Learned estimates of DFT results for real and hypothetical materials (not calculations).

(131)-oriented tantalum digermanide surface [Cmcm] / ML-RPBE / adsorption energy of CO by RPBE: -1.26 eV
(0001)-oriented B2BiFeO6 surface [R-3] / ML-r²SCAN / adsorption energy of H by r2SCAN: -0.38 eV
(10-10)-oriented Cr2Pt9Zn surface [P6222] / ML-RPBE / adsorption energy of O by RPBE: 0.25 eV
(0001)-oriented BiS2Ta surface [P63/mmc] / ML-RPBE / adsorption energy of S by RPBE: 0.20 eV
Ta2PC [P63/mmc], (0001) surface / ML-RPBE / adsorption energy of H by RPBE: -0.80 eV
(-212)-oriented MoNi2O5 surface [P-1] / an ML model of the study of adsorption in HSE06 (starting from r2SCAN's structures) / adsorption energy of CO by HSE06: -0.55 eV
(21-31)-oriented AuBa2Cu surface [R3m] / ML-RPBE / adsorption energy of H by RPBE: -0.31 eV
(120)-oriented ordered TlIn1.5Ga1.5Te7 surface [I-4] / ML-RPBE / adsorption energy of H by RPBE: 0.13 eV
Al2V6Ga3 [Pmmm], (010) surface / an ML model of the study of adsorption in HSE06 (starting from r2SCAN's structures) / adsorption energy of H by HSE06: -0.81 eV
Zn5ReSi12 [Cmmm], (100) surface / ML-r²SCAN / adsorption energy of H by r2SCAN: -0.46 eV
(3-1-24)-oriented Ge7Se7TaY13 surface [R3] / ML-RPBE / adsorption energy of N by RPBE: -0.92 eV
(111)-oriented Cu6O8Zn surface [Fm-3m] / ML-r²SCAN / adsorption energy of NH3 by r2SCAN: -1.09 eV
NaTa2N3 [P42/mbc], (210) surface / ML-r²SCAN / adsorption energy of F by r2SCAN: -2.68 eV
(110)-oriented C2LuPd surface [Pnma] / ML-r²SCAN / adsorption energy of H by r2SCAN: -0.82 eV
(21-30)-oriented aluminium surface [P63/mmc] / an ML model of the study of adsorption in HSE06+D4 (starting from r2SCAN+rVV10's structures) / adsorption energy of S by HSE06+D4: -1.84 eV
(111)-oriented Ca3Cd surface [Pm-3m] / ML-RPBE / adsorption energy of N by RPBE: -1.13 eV
(112)-oriented B4Fe2V surface [Immm] / an ML model of the study of adsorption in HSE06 (starting from r2SCAN+rVV10's structures) / adsorption energy of O by HSE06: -0.69 eV
(100)-oriented BCa2ClN2 surface [P1] / ML-r²SCAN / adsorption energy of H by r2SCAN: 0.75 eV
(110)-oriented elemental tin surface [Im-3m] / ML-RPBE / adsorption energy of O by RPBE: 0.63 eV
Ta2O5 [I-43m], (411) surface / an ML model of the study of adsorption in HSE06 (starting from r2SCAN's structures) / adsorption energy of CO by HSE06: -0.58 eV
(112)-oriented C4Ta2Ti3 surface [C2/m] / ML-RPBE / adsorption energy of N by RPBE: -2.25 eV
VPd3 [Pmmm], (112) surface / ML-BEEF-vdW, on RPBE's structures / adsorption energy of H by BEEF-vdW: -0.40 eV
Y3SbAl2 [Cmmm], (061) surface / ML-r²SCAN / adsorption energy of H by r2SCAN: -0.86 eV
(121)-oriented Ge4Rh4V3 surface [Immm] / ML-RPBE / adsorption energy of CO by RPBE: -1.53 eV
(101)-oriented AgAl3Mg surface [P21/m] / an ML model of the study of adsorption in HSE06 (starting from r2SCAN's structures) / adsorption energy of F by HSE06: -1.80 eV
(101)-oriented C3Hf4TeZn surface [P21/m] / ML-RPBE / adsorption energy of N by RPBE: -1.22 eV
Tm2HfO5 [P21/c], (10-2) surface / an ML model of the study of adsorption in HSE06+D4 (starting from r2SCAN+rVV10's structures) / adsorption energy of CO by HSE06+D4: -0.59 eV
Zr8OF7 [Fm-3m], (100) surface / an ML model of the study of adsorption in HSE06 (starting from r2SCAN's structures) / adsorption energy of H by HSE06: -0.83 eV
(100)-oriented GdIr2 surface [Pbcm] / ML-RPBE / adsorption energy of H by RPBE: -0.69 eV
(110)-oriented GePt2Sn2Te2 surface [F-43m] / an ML model of the study of adsorption in HSE06 (starting from r2SCAN's structures) / adsorption energy of OH by HSE06: 0.01 eV
(100)-oriented Nb4Y3 surface [I4/mmm] / ML-RPBE / adsorption energy of O by RPBE: -3.19 eV
(111)-oriented O12Re3Ru2 surface [Cmm2] / ML-RPBE / adsorption energy of H by RPBE: -0.82 eV